* triclinic BaAg2SiTe3S in P1: ML-r2SCAN+rVV10 and r2SCAN largest shear thickness coupling k2 8 %
* monoclinic Co2TcO3(AsO4) in Cc: ML-r2SCAN+U largest atomic moment 2.6 μB